Surrogate-model predictions for materials that may not exist (not calculations)

GaSb(111)B/AgCd₂GaS₄(010) heterointerface / ML-r2SCAN+rVV10 with HSE06 band edges / ΔEv (GaSb relative to AgCd₂GaS₄) 1.66 eV
TlErS₂(0001)/InP(110) heterointerface / ML-r2SCAN+rVV10 with HSE06 band edges (remark: 4f levels left out) / ΔEv (TlErS₂ relative to InP) 0.92 eV
P63mc CdS(10-10) on Pnnm FeAs2(001) / ML-r2SCAN+rVV10 with HSE06 band edges / ΔEv (CdS relative to FeAs₂) -1.06 eV
P-4m2 HgCdTe2(100) [zincblende (110)] on I4/mmm Dy2O2Te(103) / ML-r2SCAN+rVV10 with HSE06 band edges (remark: 4f levels left out) / ΔEv (HgCdTe₂ relative to Dy₂O₂Te) 0.13 eV
R-3m Sr2NBr(10-14) on Cmc21 Bi2SiO5(110) / ML-r2SCAN+rVV10 with HSE06 band edges / ΔEv (Sr₂NBr relative to Bi₂SiO₅) 1.99 eV
P21/c La2SiO5(100) on Fd-3m Ge(111) / ML-r2SCAN+rVV10 with HSE06 band edges / ΔEv (La₂SiO₅ relative to Ge) -3.51 eV
Fm-3m PbS(100) on P-31m SrSb2O6(11-20) / ML-r2SCAN+rVV10 with HSE06 band edges / ΔEv (PbS relative to SrSb₂O₆) 3.49 eV
RbF(100)/Rb₂PtS₂(011) heterointerface / ML-r2SCAN+rVV10 with HSE06 band edges / ΔEv (RbF relative to Rb₂PtS₂) -4.44 eV
LiCoO₂(10-14)/MoSe₂(0001) heterointerface / ML-r2SCAN+rVV10 with HSE06 band edges / ΔEv (LiCoO₂ relative to MoSe₂) -1.03 eV
Mg₂Si(111)/PtP₂(100) heterointerface / ML-r2SCAN+rVV10 with HSE06 band edges / ΔEv (Mg₂Si relative to PtP₂) 0.23 eV
YCuS₂(100)/Lu₂O₃(110) heterointerface / ML-r2SCAN+rVV10 with HSE06 band edges / ΔEv (YCuS₂ relative to Lu₂O₃) 2.12 eV
NaErS₂(0001)/CuScO₂(10-10) heterointerface / ML-r2SCAN+rVV10 with HSE06 band edges (remark: 4f levels left out) / ΔEv (NaErS₂ relative to CuScO₂) 1.58 eV
LaRhO₃(001)/CdTe(110) heterointerface / ML-r2SCAN+rVV10 with HSE06 band edges / ΔEv (LaRhO₃ relative to CdTe) -0.34 eV
PbO(100)/La₂TiO₅(001) heterointerface / ML-r2SCAN+rVV10 with HSE06 band edges / ΔEv (PbO relative to La₂TiO₅) 0.74 eV
Bi₂Se₃(0001)/BaF₂(110) heterointerface / ML-r2SCAN+rVV10 with HSE06 band edges / ΔEv (Bi₂Se₃ relative to BaF₂) 2.62 eV
RbNdS₂(0001)/SnSe(100) [Pnma] heterointerface / ML-r2SCAN+rVV10 with HSE06 band edges (remark: 4f levels left out) / ΔEv (RbNdS₂ relative to SnSe) 0.69 eV
RbPrSe₂(10-14)/Pd₃P₂S₈(0001) heterointerface / ML-r2SCAN+rVV10 with HSE06 band edges (remark: 4f levels left out) / ΔEv (RbPrSe₂ relative to Pd₃P₂S₈) 1.92 eV
InAs(110)/c-BN(100) heterointerface / ML-r2SCAN+rVV10 with HSE06 band edges / ΔEv (InAs relative to BN) 1.37 eV
TaBO₄(100)/WSe₂(0001) heterointerface / ML-r2SCAN+rVV10 with HSE06 band edges / ΔEv (TaBO₄ relative to WSe₂) -3.97 eV
LiCl(100)/BP(110) heterointerface / ML-r2SCAN+rVV10 with HSE06 band edges / ΔEv (LiCl relative to BP) -2.34 eV
KCl(100)/Cu₂ZnSnS₄(001) heterointerface / ML-r2SCAN+rVV10 with HSE06 band edges / ΔEv (KCl relative to Cu₂ZnSnS₄) -2.99 eV
4H SiC(0001)B/RuAl₂(111) heterointerface / ML-r2SCAN+rVV10 with HSE06 band edges / ΔEv (SiC relative to RuAl₂) -2.02 eV
F-43m CdTe(110) on Cmc21 Rb2S3(010) / ML-r2SCAN+rVV10 with HSE06 band edges / ΔEv (CdTe relative to Rb₂S₃) 0.12 eV
NaCl(100)/Sr₂GeSe₄(010) heterointerface / ML-r2SCAN+rVV10 with HSE06 band edges / ΔEv (NaCl relative to Sr₂GeSe₄) -2.74 eV